These calculated values have been blurred a little, so none is exact.

We report the approximate r2SCAN meta-GGA unrelaxed work of separation for Fe3Mg on amorphous HfSiO4 (remark: a learned potential made the glass) as 1.83 J/m².
The metastable transition level below conduction band (+2/+1) for the F_O-F_O associate in sapphire (alumina), according to approximate HSE06 hybrid DFT, is about 1.47 eV.
The short answer is that the approximate HSE06 hybrid DFT transition level above valence band (0/-1) for the C_O-Cu_i associate in baddeleyite-type hafnium oxide (remark: a level of C_O–Cu_i may be missing) is about 2.46 eV.
The approximate r2SCAN meta-GGA prediction for the binding energy (positive if they attract) (Ge_Si(0) + Mg_Si(-2) → Ge_Si–Mg_Si(-2)) of the Ge_Si-Mg_Si associate in quartz (silica) (P3_221) is 0.1 eV.
For reference, the approximate r2SCAN meta-GGA segregation energy (from the interior of Al0.25Ga0.75N) for O in place of N at the interface of Al0.25Ga0.75N on GaN(0001) (2.85×10¹⁴ per cm²) is 0.00 eV.
